Surrogate-model predictions

monoclinic HfO2, Re substituting for Hf directly beside a single Cr interstitial; ML-HSE06 (remark: shallow levels aren't counted); transition level for -2/-3 relative to the VBM 5.34 eV
4H-SiC, Be_Si-Ga_C complex; surrogate HSE06 (remark: shallow levels aren't counted); energy of the -1/-2 transition above the valence band top 2.09 eV
α-quartz SiO2, B_Si-Hf_Si pair; ML-HSE06 (remark: shallow levels aren't counted); thermodynamic 0/-1 level above the valence band 2.1 eV
beta-Ga2O3 [C2/m], Mo_Ga substitution beside a Fe atom occupying a Ga site; ML-estimated HSE06 (remark: shallow levels aren't counted); +3/+2 thermodynamic level (from VBM) 1.24 eV
corundum (Al2O3), nearest-neighbour configuration of Se occupying one O site and Zn on the Al sublattice; ML-predicted HSE06 (remark: shallow levels aren't counted); transition level above valence band (+3/+2) 0.75 eV
HfZrO4 [Pc], nearest-neighbor pair of nitrogen in place of one oxygen atom and manganese replacing a zirconium atom, an ordered alloy; ML-estimated HSE06 (remark: shallow levels aren't counted); ε(+2/+1) referenced to the valence band edge 2.11 eV